β-In0.75Ga1.25O3/β-AlGaO3 heterojunction grown on β-Al0.75Ga1.25O3(−201) by an ML model of a dielectric-dependent hybrid with spin–orbit coupling (remark: this method failed a lab check) => electron barrier from β-In0.75Ga1.25O3 into β-AlGaO3 1.33 eV
KTaO3/LaScO3 on LaAl0.75Sc0.25O3(001) by an ML model of a dielectric-dependent hybrid with spin–orbit coupling (remark: this method failed a lab check) => electron barrier from KTaO3 into LaScO3 2.65 eV
LaAl0.25Y0.75O3/Sr0.5Ca0.5ZrO3 heterojunction grown on SrTiO3(001) by an ML model of a dielectric-dependent hybrid with spin–orbit coupling (remark: this method failed a lab check) => electron barrier from LaAl0.25Y0.75O3 into Sr0.5Ca0.5ZrO3 -1.29 eV
AgSbO3/K0.5Ag0.5TaO3 on BaTiO3(001) by an ML model of a dielectric-dependent hybrid with spin–orbit coupling (remark: this method failed a lab check) => electron barrier from AgSbO3 into K0.5Ag0.5TaO3 2.11 eV
SrSn0.25Ti0.75O3/KTa0.75Nb0.25O3 heterojunction grown on CaZrO3(001) by an ML model of a dielectric-dependent hybrid with spin–orbit coupling (remark: this method failed a lab check) => electron barrier from SrSn0.25Ti0.75O3 into KTa0.75Nb0.25O3 -0.34 eV
PbHf0.5Ge0.5O3/BiAlO3 heterojunction grown on Ba0.5Ca0.5HfO3(001) by an ML model of a dielectric-dependent hybrid with spin–orbit coupling (remark: this method failed a lab check) => electron barrier from PbHf0.5Ge0.5O3 into BiAlO3 -0.80 eV
β-Al0.75Ga1.25O3/β-Al0.75In0.25GaO3 heterojunction grown on β-Sc0.5Ga1.5O3(001) by an ML model of a dielectric-dependent hybrid with spin–orbit coupling (remark: this method failed a lab check) => electron barrier from β-Al0.75Ga1.25O3 into β-Al0.75In0.25GaO3 -0.22 eV
β-Al1.25In0.5Ga0.25O3/β-Al0.25In0.25Ga1.5O3 heterojunction grown on β-Al1.25In0.5Ga0.25O3(001) by an ML model of a dielectric-dependent hybrid with spin–orbit coupling (remark: this method failed a lab check) => electron barrier from β-Al1.25In0.5Ga0.25O3 into β-Al0.25In0.25Ga1.5O3 -0.41 eV
β-In0.5Ga1.5O3/β-Ga2O3 heterojunction grown on β-Al0.75Ga1.25O3(010) by an ML model of a dielectric-dependent hybrid with spin–orbit coupling (remark: this method failed a lab check) => electron barrier from β-In0.5Ga1.5O3 into β-Ga2O3 0.58 eV
Sr0.5Ca0.5TiO3/K0.5Ag0.5TaO3 heterojunction grown on LSAT(001) by an ML model of a dielectric-dependent hybrid with spin–orbit coupling (remark: this method failed a lab check) => electron barrier from Sr0.5Ca0.5TiO3 into K0.5Ag0.5TaO3 -0.07 eV
β-AlGaO3/β-Ga2O3 on β-Al0.25In0.25Ga1.5O3(−201) by an ML model of a dielectric-dependent hybrid with spin–orbit coupling (remark: this method failed a lab check) => electron barrier from β-AlGaO3 into β-Ga2O3 -0.81 eV
β-Al0.75Ga1.25O3/β-Al0.5In0.5GaO3 heterojunction grown on β-Al0.75Lu0.25CoO3(010) by an ML model of a dielectric-dependent hybrid with spin–orbit coupling (remark: this method failed a lab check) => electron barrier from β-Al0.75Ga1.25O3 into β-Al0.5In0.5GaO3 -0.94 eV